Estimates, from a fitted model

# ML-estimated band gap [eV]; ML-estimated Young's modulus [gigapascals]
Li8Na3KP6O21 | 7.38 75
K2SiS4 | 3.08 23.2
Pb7Ga4S13 | 1.86 45.8
Tl2SnPbS4 | 1.65 30.6
GdClO4 | 6.17 57
Zn3Ba6Te7Si3Se8 | 2.08 46.7
Na2CdSnSe4 | 2.08 27.5
B0.94Al0.06CoSe3 | 1.04 64